* cubic As<sub>2</sub>Te<sub>3</sub> (space group Ia-3), (111) facet: ML-r2SCAN specific surface energy 0.14 J/m²
* a-Bi<sub>0.72</sub>Ta<sub>0.28</sub>O<sub>1.78</sub>: ML-r²SCAN+rVV10 (remark: a learned potential made the glass) per-atom formation energy -1.95 eV per atom
* hexagonal Ta<sub>3</sub>HoO<sub>6</sub> (space group P6<sub>3</sub>22): ML-B3LYP (remark: 4f levels left out) predicted band gap 2.57 eV
* Ge(001) covered by PdTe: ML-r²SCAN with HSE06 band edges (remark: this method failed a lab check) electron Schottky barrier 0.67 eV
* CuPd(110) on GeO2(0001) (quartz structure): ML-r²SCAN+rVV10 with HSE06 band edges electron Schottky barrier 0.48 eV
* Ca3Zr2PbF18 (space group R-3): ML-r2SCAN κ<sub>L</sub> (avg., isotopically pure, 300 K, r2SCAN-BTE) 1.16 W/(m·K)
* In(101) contact on Pb<sub>2</sub>O<sub>3</sub>(10-1): ML-r²SCAN+rVV10 with HSE06 band edges (remark: this method failed a lab check) electron Schottky barrier 0.29 eV
* monoclinic SnSc<sub>2</sub>Ge (space group C2/m), (51-1) facet: ML-r2SCAN specific surface energy 0.91 J/m²
* NiZrO3 (space group R-3), (10-14) surface, from the bulk band edges: ML-HSE06 VBM depth below vacuum 7.68 eV
* triclinic BiSe<sub>2</sub>Br<sub>4</sub> (space group P-1): ML-r²SCAN+rVV10 effective hole mass 3.8 m_e
* Tl<sub>3</sub>Ta/amorphous Al<sub>2</sub>O<sub>3</sub>, interfacial oxygen 4.5 nm⁻²: ML-r2SCAN (remark: a learned potential made the glass) unrelaxed W<sub>sep</sub> 1.84 J/m²
* GdZrInO5 (space group P3112): ML-r2SCAN effective hole mass 2.82 m_e
* interface of Sr<sub>x</sub>Pb<sub>1−x</sub>SnO<sub>3</sub> (x = 0.5) with PbSnO<sub>3</sub> (substrate: PbTiO<sub>3</sub>(001)): an ML model of a dielectric-dependent hybrid + SOC (remark: this method failed a lab check) band offset VBM(Sr<sub>0.5</sub>Pb<sub>0.5</sub>SnO<sub>3</sub>) − VBM(PbSnO<sub>3</sub>) 0.02 eV
* hexagonal ScCsO<sub>2</sub> (space group P6<sub>3</sub>/mmc): ML-r²SCAN0 electronic dielectric constant 3.73
* Y3AlN4 (space group P2/c): ML-r2SCAN static dielectric constant ε<sub>0</sub> 59.4
* CuTe3 (space group Im-3m), (310) surface: ML-r²SCAN+rVV10 vacuum work function 4.75 eV
* monoclinic Bi<sub>2</sub>YLi<sub>3</sub>S<sub>6</sub> (space group C2/m): ML-r2SCAN effective hole mass 0.58 m_e
* a-Sc<sub>0.42</sub>Y<sub>0.34</sub>Mg<sub>0.24</sub>O<sub>1.38</sub>: ML-r2SCAN (remark: a learned potential made the glass) ΔE<sub>form</sub> -3.36 eV per atom
* interface of La<sub>x</sub>Bi<sub>1−x</sub>InO<sub>3</sub> (x = 0.5) with SrZrO<sub>3</sub> (substrate: Sr<sub>0.5</sub>Pb<sub>0.5</sub>SnO<sub>3</sub>(001)): an ML model of a dielectric-dependent hybrid + SOC (remark: this method failed a lab check) band offset VBM(La<sub>0.5</sub>Bi<sub>0.5</sub>InO<sub>3</sub>) − VBM(SrZrO<sub>3</sub>) 1.12 eV
* amorphous S69Y23Sr8 oxide: ML-r2SCAN (remark: a learned potential made the glass) ΔE<sub>form</sub> -2.57 eV per atom
* tetragonal Zn<sub>2</sub>Ag<sub>6</sub>Sr (space group P4/mmm), (100) facet: ML-r2SCAN vacuum work function 3.75 eV
* YB<sub>2</sub>(11-20) contact on YNiBi(110): ML-r²SCAN+rVV10 with HSE06 band edges (remark: this method failed a lab check) electron Schottky barrier 0.18 eV
* a-Ga<sub>0.09</sub>Si<sub>0.16</sub>Te<sub>0.33</sub>Se<sub>0.42</sub>: an ML model of a learned potential mass density (ρ) 4.26 g/cm³
* NiBBi (space group C2/m), (111) surface: ML-r2SCAN vacuum work function 4.18 eV